These calculated values have been blurred a little, so none is exact

approximate hybrid DFT (HSE06) run on monoclinic HfO2 (P21/c), In on Hf's site next to Ti on Hf's site finished: pair binding energy (energy released on pairing) for In(Hf) (q = -1) + Ti(Hf) (q = -2) -> (In(Hf)–Ti(Hf)) (q = -3) = -0.12 eV
approximate hybrid DFT (HSE06) run on α-quartz silica, As(Si)-Al(Si) finished: pair binding energy (energy released on pairing) for neutral defects = 3.92 eV
approximate hybrid DFT (HSE06) run on α-Al2O3 (R-3c), C on Al's site next to a vacancy of Al (remark: v_Al(+2) can rearrange into a lower defect; the host may rearrange around v_Al(+2); v_Al can rearrange into a lower defect) finished: pair binding energy (energy released on pairing) for C(Al) (q = +1) + v(Al) (q = +2) -> (C(Al)–v(Al)) (q = +3) = 1.3 eV
approximate hybrid DFT (HSE06) run on 3C-SiC (F-43m), B on C's site next to interstitial H finished: pair binding energy (energy released on pairing) for B(C) (q = 0) + H(i) (q = +1) -> (B(C)–H(i)) (q = +1) = 1.26 eV
approximate hybrid DFT (HSE06) run on wurtzite gallium nitride, Ge(Ga)-Be(Ga) finished: pair binding energy (energy released on pairing) for p-type limit, E_F = E_v = 0.1 eV
approximate hybrid DFT (HSE06) run on bixbyite indium oxide (Ia-3), v(O)-Mg(In) finished: pair binding energy (energy released on pairing) for neutral defects = 3.24 eV
approximate hybrid DFT (HSE06) run on hexagonal boron nitride, Mg(B)-Mg(B) (remark: Mg_B–Mg_B can rearrange into a lower defect) finished: pair binding energy (energy released on pairing) for Mg(B) (q = 0) + Mg(B) (q = 0) -> (Mg(B)–Mg(B)) (q = 0) = 2.6 eV
approximate hybrid DFT (HSE06) run on monoclinic ZrO2 (P21/c), Sr on Zr's site next to Y on Zr's site finished: pair binding energy (energy released on pairing) for Sr(Zr) (q = -2) + Y(Zr) (q = -1) -> (Sr(Zr)–Y(Zr)) (q = -3) = -0.06 eV